Predictions of a model fitted to DFT for real and hypothetical materials.

With ML-HSE, we obtain for Mg2Sc4TeO11 (P31m) a clamped-ion dielectric permittivity ε(∞) of 3.63.